compound  symmetry  case  theory  result
BaAg2SnSe3S  P1, #1  300 K  ML-r²SCAN+rVV10  isotopically pure lattice thermal conductivity 0.6 W/(m K)
CsLi2Ta2NbO9  R-3c, #167  300 K  ML-DFT-r2SCAN  isotopically pure lattice thermal conductivity 2.9 W/(m K)
Li3MnSbO6  C2, #5  300 K  ML-r²SCAN+U  isotopically pure lattice thermal conductivity 7 W/(m K)
Ba4GeSe2  I-42d  temperature: 300  ML-DFT-r2SCAN  mean lattice thermal conductivity with one isotope of each element at 300 K by the Boltzmann equation in r2SCAN 1.0 W/(m K)
SrNaZrBiO6  Pc, #7  300 K  ML-DFT-r2SCAN  isotopically pure lattice thermal conductivity 2.6 W/(m K)
Ag2GaBSe4  I-4, #82  -  ML-r²SCAN+rVV10  mean lattice thermal conductivity with one isotope of each element at 300 K by the Boltzmann equation in r2SCAN 0.6 W/(m K)
BaMg2F6  C2/m, #12  300 K  ML-DFT-r2SCAN  isotopically pure lattice thermal conductivity 2.3 W/(m K)
LaMgTaO5  P4/nmm, #129  temperature: 300  ML-DFT-r2SCAN  mean lattice thermal conductivity with one isotope of each element at 300 K by the Boltzmann equation in r2SCAN 5 W/(m K)
Pd2Ga2O7  C2/m, #12  300 K  ML-DFT-r2SCAN  isotopically pure lattice thermal conductivity 18 W/(m K)
Cs2BrF  P4/nmm  at 300 K  ML-r²SCAN+U  isotopically pure lattice thermal conductivity 0.8 W/(m K)
Mo3SeS3O2  R-3m, #166  300 K  ML-r²SCAN+rVV10  isotopically pure lattice thermal conductivity 65 W/(m K)
Mg2SeTe  P-4m2  -  ML-DFT-r2SCAN  mean lattice thermal conductivity with one isotope of each element at 300 K by the Boltzmann equation in r2SCAN 14 W/(m K)
Rb2Sc2V2Sn4Se3  I-4  at 300 K  ML-r²SCAN+rVV10  isotopically pure lattice thermal conductivity 1.4 W/(m K)
sodium aluminate (NaAlO2)  R-3m, #166  temperature: 300  ML-DFT-r2SCAN  mean lattice thermal conductivity with one isotope of each element at 300 K by the Boltzmann equation in r2SCAN 25 W/(m K)
NaPbAs  P63mc  at 300 K  ML-DFT-r2SCAN  isotopically pure lattice thermal conductivity 1.5 W/(m K)
HfNb3O6  R-3, #148  -  ML-DFT-r2SCAN  mean lattice thermal conductivity with one isotope of each element at 300 K by the Boltzmann equation in r2SCAN 13 W/(m K)
YAlHfO5  Pbam, #55  -  ML-DFT-r2SCAN  mean lattice thermal conductivity with one isotope of each element at 300 K by the Boltzmann equation in r2SCAN 6 W/(m K)
SrMg2Se3  Immm, #71  300 K  ML-r²SCAN+rVV10  isotopically pure lattice thermal conductivity 2.5 W/(m K)
strontium dialuminate (SrAl4O7)  Pnma, #62  300 K  ML-DFT-r2SCAN  isotopically pure lattice thermal conductivity 2.2 W/(m K)
Ba3SnF2  Pnma, #62  temperature: 300  ML-DFT-r2SCAN  mean lattice thermal conductivity with one isotope of each element at 300 K by the Boltzmann equation in r2SCAN 1.2 W/(m K)
Na8In4SbIr3S16  P2/m, #10  -  ML-r²SCAN+rVV10  mean lattice thermal conductivity with one isotope of each element at 300 K by the Boltzmann equation in r2SCAN 2.0 W/(m K)
Sr2FeO3F  P1, #1  300 K  ML-r²SCAN+U+rVV10  isotopically pure lattice thermal conductivity 2.7 W/(m K)
Na8ZrTi3CdNi3O16  P1  at 300 K  ML-r²SCAN+U  isotopically pure lattice thermal conductivity 3 W/(m K)
FrPd2O3  R-3m, #166  -  ML-DFT-r2SCAN  mean lattice thermal conductivity with one isotope of each element at 300 K by the Boltzmann equation in r2SCAN 6 W/(m K)